Y6Ni2Ru5Pt6 (R3m) by ML-DFT-r2SCAN => DOS at EF 0.608 per eV per atom
monoclinic CsTeO3F (P2_1/c) by ML-DFT-r2SCAN => valence-band density-of-states effective mass 15.9 m_0